β-Ga0.5Al1.5O3/β-Al0.25In0.25Ga1.5O3 on β-Al0.5Ga1.5O3(−201); an ML model of a dielectric-dependent hybrid with spin–orbit coupling (remark: this method failed a lab check); electron barrier from the first layer into the second: -1.16 eV
β-Ga1.5Al0.5O3/β-Al0.5In0.25Ga1.25O3 on β-Al0.75Ga1.25O3(−201); an ML model of a dielectric-dependent hybrid with spin–orbit coupling (remark: this method failed a lab check); electron barrier from the first layer into the second: -0.12 eV
CaSnO3/CaHfO3 on La0.5Y0.5ScO3(001); an ML model of a dielectric-dependent hybrid with spin–orbit coupling (remark: this method failed a lab check); electron barrier from the first layer into the second: 2.25 eV
β-Ga1.25Al0.75O3/β-Ga0.5Al1.5O3 on β-Ga2O3(001); an ML model of a dielectric-dependent hybrid with spin–orbit coupling (remark: this method failed a lab check); electron barrier from the first layer into the second: 0.64 eV
BaTiO3/Ba0.5Pb0.5Zr0.75Ge0.25O3 on BaTiO3(001); an ML model of a dielectric-dependent hybrid with spin–orbit coupling (remark: this method failed a lab check); electron barrier from the first layer into the second: 1.48 eV
Pb0.5Ba0.5ZrO3/SrZrO3 on KTaO3(001); an ML model of a dielectric-dependent hybrid with spin–orbit coupling (remark: this method failed a lab check); electron barrier from the first layer into the second: 0.85 eV
β-Al0.25In0.5Ga1.25O3/β-Ga0.75Al1.25O3 on β-Ga2O3(−201); an ML model of a dielectric-dependent hybrid with spin–orbit coupling (remark: this method failed a lab check); electron barrier from the first layer into the second: 1.08 eV
Bi0.5Y0.5GaO3/Ba0.5Sr0.5Zr0.75Sn0.25O3 on KNbO3(001); an ML model of a dielectric-dependent hybrid with spin–orbit coupling (remark: this method failed a lab check); electron barrier from the first layer into the second: 0.60 eV
β-Ga1.75Al0.25O3/β-Ga2O3 on β-Al1.5In0.25Ga0.25O3(−201); an ML model of a dielectric-dependent hybrid with spin–orbit coupling (remark: this method failed a lab check); electron barrier from the first layer into the second: -0.17 eV
YIn0.75Al0.25O3/KTaO3 on Ba0.5Pb0.5TiO3(001); an ML model of a dielectric-dependent hybrid with spin–orbit coupling (remark: this method failed a lab check); electron barrier from the first layer into the second: -1.66 eV
KNbO3/KNb0.75Ta0.25O3 on PrScO3(001); an ML model of a dielectric-dependent hybrid with spin–orbit coupling (remark: this method failed a lab check); electron barrier from the first layer into the second: 0.07 eV
AgNbO3/K0.5Na0.5TaO3 on PrScO3(001); an ML model of a dielectric-dependent hybrid with spin–orbit coupling (remark: this method failed a lab check); electron barrier from the first layer into the second: 0.73 eV
PbSn0.75Zr0.25O3/KNb0.5Ta0.5O3 on BaSnO3(001); an ML model of a dielectric-dependent hybrid with spin–orbit coupling (remark: this method failed a lab check); electron barrier from the first layer into the second: -0.87 eV
SrSn0.5Zr0.5O3/KTaO3 on Ca0.5Pb0.5Zr0.5Hf0.5O3(001); an ML model of a dielectric-dependent hybrid with spin–orbit coupling (remark: this method failed a lab check); electron barrier from the first layer into the second: -2.58 eV
Pb0.5Ca0.5ZrO3/PbSnO3 on SrHfO3(001); an ML model of a dielectric-dependent hybrid with spin–orbit coupling (remark: this method failed a lab check); electron barrier from the first layer into the second: -1.82 eV
PbHfO3/Pb0.5Sr0.5HfO3 on SrTiO3(001); an ML model of a dielectric-dependent hybrid with spin–orbit coupling (remark: this method failed a lab check); electron barrier from the first layer into the second: 0.80 eV
β-Ga1.25Al0.75O3/β-Ga0.5Al1.5O3 on β-In0.25Ga1.75O3(010); an ML model of a dielectric-dependent hybrid with spin–orbit coupling (remark: this method failed a lab check); electron barrier from the first layer into the second: 0.66 eV
BiInO3/YInO3 on BaTi0.75Ge0.25O3(001); an ML model of a dielectric-dependent hybrid with spin–orbit coupling (remark: this method failed a lab check); electron barrier from the first layer into the second: 0.58 eV
β-Al0.75In0.25GaO3/β-AlGaO3 on β-Al1.5In0.25Ga0.25O3(001); an ML model of a dielectric-dependent hybrid with spin–orbit coupling (remark: this method failed a lab check); electron barrier from the first layer into the second: 0.54 eV
BaTi0.75Hf0.25O3/NaTaO3 on BiGaO3(001); an ML model of a dielectric-dependent hybrid with spin–orbit coupling (remark: this method failed a lab check); electron barrier from the first layer into the second: 0.52 eV
SrZrO3/LaY0.75In0.25O3 on PrScO3(001); an ML model of a dielectric-dependent hybrid with spin–orbit coupling (remark: this method failed a lab check); electron barrier from the first layer into the second: 1.05 eV
PbSn0.75Hf0.25O3/LaGaO3 on K0.5Ag0.5Ta0.75Sb0.25O3(001); an ML model of a dielectric-dependent hybrid with spin–orbit coupling (remark: this method failed a lab check); electron barrier from the first layer into the second: 1.59 eV
LaLuO3/BaZr0.75Sn0.25O3 on PbHfO3(001); an ML model of a dielectric-dependent hybrid with spin–orbit coupling (remark: this method failed a lab check); electron barrier from the first layer into the second: -1.79 eV
BiAlO3/KNbO3 on KNbO3(001); an ML model of a dielectric-dependent hybrid with spin–orbit coupling (remark: this method failed a lab check); electron barrier from the first layer into the second: -0.20 eV
SrSn0.75Ge0.25O3/Ba0.5Sr0.5HfO3 on BaTiO3(001); an ML model of a dielectric-dependent hybrid with spin–orbit coupling (remark: this method failed a lab check); electron barrier from the first layer into the second: 2.12 eV
BiAl0.5Sc0.5O3/BaTiO3 on SrTiO3(001); an ML model of a dielectric-dependent hybrid with spin–orbit coupling (remark: this method failed a lab check); electron barrier from the first layer into the second: -0.68 eV
Ag0.5Na0.5NbO3/BaTiO3 on SrHf0.5Ge0.5O3(001); an ML model of a dielectric-dependent hybrid with spin–orbit coupling (remark: this method failed a lab check); electron barrier from the first layer into the second: 0.32 eV
β-Al1.25In0.25Ga0.5O3/β-Al0.75In0.5Ga0.75O3 on β-Al0.25Ga1.75O3(001); an ML model of a dielectric-dependent hybrid with spin–orbit coupling (remark: this method failed a lab check); electron barrier from the first layer into the second: -0.63 eV
BiScO3/BiYO3 on SrTiO3(001); an ML model of a dielectric-dependent hybrid with spin–orbit coupling (remark: this method failed a lab check); electron barrier from the first layer into the second: 0.32 eV
β-In0.5Al1.5O3/β-In0.5Al0.5GaO3 on β-Ga2O3(010); an ML model of a dielectric-dependent hybrid with spin–orbit coupling (remark: this method failed a lab check); electron barrier from the first layer into the second: -0.93 eV
β-Ga2O3/β-AlGaO3 on β-Al0.5In0.25Ga1.25O3(010); an ML model of a dielectric-dependent hybrid with spin–orbit coupling (remark: this method failed a lab check); electron barrier from the first layer into the second: 1.06 eV
KNbO3/SrHf0.25Ti0.75O3 on LaScO3(001); an ML model of a dielectric-dependent hybrid with spin–orbit coupling (remark: this method failed a lab check); electron barrier from the first layer into the second: 0.70 eV